At the ML-r2SCAN+rVV10 level, Sc3SbSe3 (space group R3c) shows a formation enthalpy with spin-orbit coupling of -1.7 eV atom⁻¹.
At the ML-r2SCAN level, Li₂PbAgF₈ (space group I-4m2) shows a formation enthalpy with spin-orbit coupling of -2.3 eV atom⁻¹.